ML estimates for possibly hypothetical materials (not calculations):

Formula, Space group, System, Functional, Remark, Result
InSb0.4375P0.5625–AlP0.4375As0.5625 heterointerface on InP(001), -, -, ML-HSE06 + SOC, this method failed a lab check, barrier height for holes going from InP0.5625Sb0.4375 to AlAs0.5625P0.4375 0.94 eV
rhombohedral MoSeS, R3m, vacancy on the molybdenum sublattice (VMo), ML-hybrid DFT (HSE06), further charges may be stable, (-/0) level relative to the valence band maximum 0.34 eV
GaSb(110)/HfW2 interface, -, -, ML-r²SCAN with HSE06 band edges, this method failed a lab check, n-type Schottky barrier height 0.26 eV
a-InScO3/Si, -, -, ML-r²SCAN with hybrid band edges, a learned potential made the glass; this method failed a lab check, conduction band offset (InScO3 relative to Si) -0.17 eV
trigonal ZnGaN2(0001) slab, P-3m1, -, ML-DFT (r2SCAN), -, work function φ 5.13 eV
orthorhombic YGaTiO5, Pbam, -, ML-TASK, -, estimated band-gap energy 3.96 eV
monoclinic BeHgSe2, P2_1/m, -, ML-r²SCAN+rVV10, -, effective mass of electrons 0.186 m₀
P63/mmc Pt2B(10-10) on P-1 Ca2V2O7(001), -, -, ML-r²SCAN+rVV10, this method failed a lab check, interfacial work of separation 1.09 J/m^2
CaCO3(10-14)/Cu2ZnSiTe4(001) heterojunction, -, -, ML-r²SCAN+rVV10 with HSE06 band edges, -, barrier height for holes going from CaCO3 to Cu2ZnSiTe4 -3.45 eV
cubic Pr4ZrCu7Hg2, Fm-3m, -, ML-DFT (r2SCAN), -, G 25.7 GPa
a-Hf0.9Dy0.1O1.95/MoSe2 monolayer, -, -, ML-r²SCAN with hybrid band edges, a learned potential made the glass; this method failed a lab check; 4f levels left out, conduction band offset (Hf0.9Dy0.1O1.95 relative to MoSe2) 2.03 eV
tetragonal Er4As3Te3(001) slab, P4mm, -, ML-DFT (r2SCAN), -, specific surface energy 0.33 J/m^2
La4Ti3O12(10-14) grown on ThO2(111), -, -, ML-r²SCAN+rVV10, this method failed a lab check, interfacial work of separation 1.38 J/m^2
monoclinic Y8AuRuSi2, P2/m, -, ML-DFT (r2SCAN), -, formation energy -0.54 eV atom⁻¹
tetragonal Ca3As(110) slab, P4_2/n, -, ML-DFT (r2SCAN), -, specific surface energy 0.60 J/m^2
PrAsO4, I-4, -, ML-DFT (r2SCAN), -, hole effective mass 4.7 m₀
Ga0.5625In0.4375As–Ga0.375In0.625P heterointerface on CdSe(001), -, -, ML-HSE06 + SOC, this method failed a lab check, barrier height for electrons going from In0.4375Ga0.5625As to In0.625Ga0.375P 0.41 eV
monoclinic HfSe3, P2_1/m, selenium-site bromine (BrSe), ML-hybrid DFT (HSE06), further charges may be stable, (-/0) level relative to the valence band maximum 1.01 eV
tetragonal Ba4In2Te2Se5, P4/mbm, "vacancy on the tellurium sublattice (VTe), in the growth regime where the defect forms most readily", ML-r²SCAN+rVV10 with HSE06 band edges, further charges may be stable, defect formation energy at mid-gap 1.07 eV
a-S0.46Ge0.34In0.14Te0.06, -, -, ML-r²SCAN with HSE06's shift, a learned potential made the glass; this method failed a lab check, estimated Tauc bandgap E_g 0.88 eV
a-Ga0.7P0.3O1.1N0.47/GaN, -, -, ML-r²SCAN with hybrid band edges, a learned potential made the glass; this method failed a lab check, conduction band offset (Ga0.7P0.3O1.1N0.47 relative to GaN) 1.45 eV
cubic Ca12GeSi6, Im-3, -, ML-DFT (r2SCAN), -, bare plasma frequency ω_pl 1.21 eV
amorphous S47Ta44Zr5Te4 oxide, -, -, ML-DFT (r2SCAN), a learned potential made the glass, ε(0) 12.3
tetragonal Ta6CuNi6Mo11, I4/mcm, -, ML-DFT (r2SCAN), -, bulk modulus B 251 GPa
triclinic La4Ni3Bi4Au, P1, -, ML-r²SCAN+rVV10, -, formation energy -0.79 eV atom⁻¹
Cu(111)/YVO4(110) interface, -, -, ML-r²SCAN+rVV10 with HSE06 band edges, -, n-type Schottky barrier height 0.34 eV
Cu2CdIn2S5, Cm, Cd on In's site, ML-hybrid DFT (HSE06), further charges may be stable, (-/0) level relative to the valence band maximum 0.09 eV
rhombohedral SrLaMgAsO6, R3, "neutral vacancy on the oxygen sublattice (VO), O-rich limit", ML-DFT (r2SCAN), -, ΔE_f 4.53 eV
monoclinic Y8HfN4, C2/c, -, ML-DFT (PBEsol), -, intrinsic resistivity at 300 K 100 μΩ cm
monoclinic Lu2PtGe6, C2/m, "neutral vacancy on the lutetium sublattice (VLu), Lu-rich limit", ML-DFT (r2SCAN), -, ΔE_f 3.79 eV
rhombohedral MgThPd3O9, R-3, -, ML-DFT (r2SCAN), -, G 65 GPa
a-S0.9As0.06Si0.04, -, -, ML-r²SCAN+D3, a learned potential made the glass, estimated E_g (without band tails) 2.49 eV